These calculated values have been blurred a little, so none is exact

Compound & Symmetry & System & Method & Remark & Result \\
\hline
corundum (aluminium oxide) & - & complex of substitutional Ga on the Al site and H at an interstitial site & approximate HSE06 & some electrons of Ga_Al–H_i(-2) may be the host's own; Ga_Al–H_i(-3) has rearranged away from the named sites; some electrons of Ga_Al–H_i(-3) may be the host's own & (2-/3-) charge transition level above the VBM 8.19 eV \\
β-Ga2O3 & C2/m & Li on Ga's site next to N on O's site & approximate HSE06 & Li_Ga–N_O(+5) has rearranged away from the named sites; the host may rearrange around Li_Ga–N_O(+5); Li_Ga–N_O(+5) may not be converged & binding energy E$_{b}$ (Fermi level at the host's own trapped hole's level, energy released on pairing) 3.76 eV \\
antiferrodistortive strontium titanium oxide & - & complex of substitutional Na on the Sr site and substitutional Sc on the Ti site & approximate HSE06 & sensitive to the host's soft mode; the perfect host can distort, which the reference lacks; the host may rearrange around Na_Sr–Sc_Ti(0) & binding energy E$_{b}$ ((Na$_\text{Sr}$–Sc$_\text{Ti}$)[0] from Na$_\text{Sr}$[-] + Sc$_\text{Ti}$[-] + 2 h⁺, energy released on pairing) 0.56 eV \\
zinc-blende indium(III) phosphide & - & complex of substitutional S on the P site and substitutional Si on the In site & approximate HSE06 & - & binding energy E$_{b}$ ((S$_\text{P}$–Si$_\text{In}$)[+] from S$_\text{P}$[+] + Si$_\text{In}$[+] + e⁻, energy released on pairing) -0.53 eV \\
GaAs & F-43m & Sn migration by the interstitial mechanism, zinc-blende, charge 0 & approximate r2SCAN & The lowest form's or the saddle's largest moves, in the smaller cell and then in HSE06, add up to over 0.8 Å, so HSE06's value is less sure & E$_{m}$ (3D) 0.73 eV \\
rutile stannic oxide & P4$_{2}$/mnm & substitutional Zn on the Sn site & approximate HSE06 & the host may rearrange around Zn_Sn(+2) & (2+/+) charge transition level above the VBM -0.82 eV \\
2H-MoS2 & P63/mmc & Cl on S's site next to Re on Mo's site & approximate HSE06 & - & (2+/+) charge transition level above the VBM 0.33 eV \\
zinc-blende boron nitride & - & H$_\text{i}$ migration, q = +1 & approximate r2SCAN & - & E$_{m}$ (3D) 0.45 eV \\